Estimated by a model fitted to DFT

crystal & symmetry & case & functional & result \\
\hline
Ge-I & - & Li interstitial defect paired with a vanadium interstitial defect & estimated HSE06 & pairing energy (E$_{F}$ at midgap, > 0 is attractive) 0.1 eV \\
cubic Y$_{2}$O$_{3}$ & #206 & $\mathrm{Ga_{O}}$–$\mathrm{W_{Y}}$ & estimated HSE06 & pairing energy ($\mathrm{Ga_{O}}$′ + $\mathrm{W_{Y}}^{•}$ -> ($\mathrm{Ga_{O}}$-$\mathrm{W_{Y}}$)$^{×}$, > 0 is attractive) 2.01 eV \\